ML-r2SCAN with HSE06 band edges predicts that ErBi deposited on Si(001) (remark: this method failed a lab check; 4f levels left out) has an electron injection barrier of 0.27 eV.
ML-r2SCAN with HSE06 band edges predicts that Ru on 6H-SiC(0001) (remark: this method failed a lab check) has an electron injection barrier of 1.69 eV.
ML-r2SCAN with HSE06 band edges predicts that V3B2 deposited on diamond(001) (remark: this method failed a lab check) has an electron injection barrier of 3.94 eV.
ML-r2SCAN with HSE06 band edges gives Ta2AlC deposited on 6H-SiC(000-1) (remark: this method failed a lab check) an electron injection barrier of 0.14 eV.
ML-r2SCAN with HSE06 band edges gives Cd deposited on AlGaN2(000-1) (remark: this method failed a lab check) an electron injection barrier of 2.98 eV.
ML-r2SCAN with HSE06 band edges predicts that AuSb2 deposited on Si(111), with interfacial Sc (remark: this method failed a lab check) has an electron injection barrier of 0.39 eV.
ML-r2SCAN with HSE06 band edges gives Ti3Cu4 deposited on 4H-SiC(000-1) (remark: this method failed a lab check) an electron injection barrier of 1.13 eV.
ML-r2SCAN with HSE06 band edges predicts that ZrNi2Si2 on CdZnTe2(110) (remark: this method failed a lab check) has an electron injection barrier of 0.60 eV.
ML-r2SCAN with HSE06 band edges predicts that Gd deposited on AlGaN2(0001) (remark: this method failed a lab check; 4f levels left out) has an electron injection barrier of 0.95 eV.
ML-r2SCAN with HSE06 band edges gives HfNi2Ga deposited on AlGaN2(000-1) (remark: this method failed a lab check) an electron injection barrier of 2.08 eV.
ML-r2SCAN with HSE06 band edges gives Hf3Ge2 on β-Ga2O3(100) (remark: this method failed a lab check) an electron injection barrier of 0.13 eV.
ML-r2SCAN with HSE06 band edges gives PtTe2 deposited on 4H-SiC(000-1) (remark: this method failed a lab check) an electron injection barrier of 1.58 eV.
ML-r2SCAN with HSE06 band edges predicts that LuB2 on AlAs(001) (remark: this method failed a lab check) has an electron injection barrier of 0.64 eV.
ML-r2SCAN with HSE06 band edges gives PtSb on Ge(110) (remark: this method failed a lab check) an electron injection barrier of 0.68 eV.
ML-r2SCAN with HSE06 band edges predicts that Gd3Si5 deposited on AlGaN2(10-10) (remark: this method failed a lab check; 4f levels left out) has an electron injection barrier of 1.56 eV.
ML-r2SCAN with HSE06 band edges predicts that Ti2Ga3 on AlGaAs2(110) (remark: this method failed a lab check) has an electron injection barrier of 0.77 eV.